# A fitted model's guesses for known or invented materials (not first-principles results)

| Formula | Symmetry | Theory | Result |
|---|---|---|---|
| Mo4P3Te2 | R3m | ML-DFT-r2SCAN | L* (CIELAB colour) 74 |
| RaGeF6 | F-43m | ML-r²SCAN + spin-orbit coupling | valence-band spin splitting Δ_v 0.1 meV |